Rough figures, taken from calculations and perturbed at random

monoclinic HfO2 in P21/c, substitutional Ba on the Hf sublattice by approximate HSE06 (remark: the host may rearrange around Ba_Hf(0)) => 0/-2 ionization level above the VBM 0.97 eV